# Properties predicted by machine learning for possibly hypothetical materials (not simulated directly)

La5O2(510) slab [C2/c] by ML-DFT-r2SCAN → surface energy 0.8 J/m²
film of hexagonal MoTe2 (0001) on InP (110) by ML-r²SCAN+rVV10 with HSE06 band edges → valence-band offset (MoTe2 minus InP) 0.3 eV
a-ZrO2 with a HfCa metal gate by ML-DFT-r2SCAN (remark: a learned potential made the glass) → work of adhesion Wad for rigid separation 3.5 J/m²
CdCs4SbAs [R3m] by ML-DFT-HSE06 → estimated band gap 1.2 eV
film of Sc2S3 (001) on BeO (11-20) by ML-r²SCAN+rVV10 with HSE06 band edges → valence-band offset (Sc2S3 minus BeO) 2.9 eV
FeLa2AgO6(11-3) slab [P21/c], from the bulk band edges by ML-DFT-r2SCAN → ionization potential 5.6 eV
amorphous gallium-antimony-selenium-sulfur (12 at.% Ga, 12 at.% Sb, 64 at.% Se and 12 at.% S) by ML-r²SCAN+D3 (remark: a learned potential made the glass) → estimated Eg excluding tail states 1.2 eV
CaTlRbBr6 [P312] by ML-r²SCAN+rVV10 → conduction-band effective mass 1.0 m_0
NaRb2Cs3I6 [C2/m] by ML-r²SCAN+rVV10 → formation energy from the elements -1.7 eV atom⁻¹
amorphous Fe56Ta20P15Nb9 by ML-DFT-r2SCAN (remark: a learned potential made the glass) → mass density ρm 9.9 g/cm³
β-Al1.5In0.25Ga0.25O3–β-AlIn0.5Ga0.5O3 heterointerface on a (001) β-In0.25Ga1.75O3 substrate by an ML model of a dielectric-dependent hybrid + SOC (remark: this method failed a lab check) → valence-band offset (β-Al1.5In0.25Ga0.25O3 minus β-AlIn0.5Ga0.5O3) -0.2 eV
Nb2AlC (0001) on Ti2AlC (0001) by ML-r²SCAN+rVV10 (remark: this method failed a lab check) → interfacial work of separation 5.2 J/m²
amorphous Si27.7Sc10.8O41.2N20.3 by ML-DFT-r2SCAN (remark: a learned potential made the glass) → formation energy per atom (ΔEf) -2.4 eV atom⁻¹
Y2Zr2Si [Immm] by ML-DFT-r2SCAN → estimated band gap 0.0 eV
La10Ni2Sb11As [P213] by ML-r²SCAN+rVV10 → estimated band gap 0.0 eV
film of LuPO4 (100) on SrCuAs (0001) by ML-r²SCAN+rVV10 with HSE06 band edges → valence-band offset (LuPO4 minus SrCuAs) -6.5 eV